Within ML-r²SCAN, Ta3AlGeAu4 [#164] is found to have an intraband plasma frequency of 3.3 eV.
Within ML-r²SCAN, RbLa15Ir6Pt6 intermetallic [#123] is found to have an intraband plasma frequency of 2.6 eV.
Ba2TaMn4O9 (barium tantalum manganese oxide) [#123] was studied in ML-r²SCAN, where its intraband plasma frequency equals 1.4 eV.
PdPtZnGa intermetallic [#216] was studied in ML-r²SCAN, where its intraband plasma frequency equals 7.9 eV.
LuRhGe2 [P21/c] was studied in ML-r²SCAN, where its intraband plasma frequency equals 2.2 eV.
Mo4Sn2SrBaAs12 [#2] was studied in ML-r²SCAN, where its intraband plasma frequency equals 1.4 eV.
Y2Zn5Ga3 intermetallic [#115] was studied in ML-r²SCAN, where its intraband plasma frequency equals 5.0 eV.
Within ML-r²SCAN, SrNdIn intermetallic [#194] is found to have an intraband plasma frequency of 1.2 eV.
Within ML-r²SCAN, Pt3Ga2Si4 [C2/m] is found to have an intraband plasma frequency of 5.0 eV.
LaYPdZn intermetallic [#129] was studied in ML-r²SCAN, where its intraband plasma frequency equals 3.9 eV.
IrIn4S (iridium indium sulfide) [#74] was studied in ML-r²SCAN, where its intraband plasma frequency equals 3.4 eV.
TiNb2B2 (titanium niobium boride) [#127] was studied in ML-r²SCAN, where its intraband plasma frequency equals 4.5 eV.
Within ML-r²SCAN, Y4AgZn3 intermetallic [#166] is found to have an intraband plasma frequency of 3.8 eV.
RuGeBe2 [#225] was studied in an ML model of the bands' velocities (r²SCAN, with PBEsol's spin-orbit correction), where its r2SCAN plasma frequency equals 6.9 eV.
ZrTaSn intermetallic [#139] was studied in ML-r²SCAN+rVV10, where its intraband plasma frequency equals 3.7 eV.
Within ML-r²SCAN, Hf3Co4Bi4 intermetallic [#71] is found to have an intraband plasma frequency of 2.1 eV.
Within ML-r²SCAN, ZrNiGa2 intermetallic [#107] is found to have an intraband plasma frequency of 3.1 eV.
Y3ZrSb5 (yttrium zirconium antimonide) [#193] was studied in ML-r²SCAN+rVV10, where its intraband plasma frequency equals 3.4 eV.
Y6As2TeO3 [C2/m] was studied in ML-r²SCAN, where its intraband plasma frequency equals 2.5 eV.
Rh2In4ZnCa8Ba3 [#119] was studied in ML-r²SCAN, where its intraband plasma frequency equals 2.1 eV.
Al2Mn3Fe intermetallic [#12] was studied in ML-r²SCAN, where its intraband plasma frequency equals 2.2 eV.
Within ML-r²SCAN, Ti2V3Al2 [C2/m] is found to have an intraband plasma frequency of 1.9 eV.
Hf3CdB4 [P3m1] was studied in ML-r²SCAN, where its intraband plasma frequency equals 3.9 eV.
Within ML-r²SCAN, ZrAlTe4 (zirconium aluminum telluride) [#191] is found to have an intraband plasma frequency of 3.1 eV.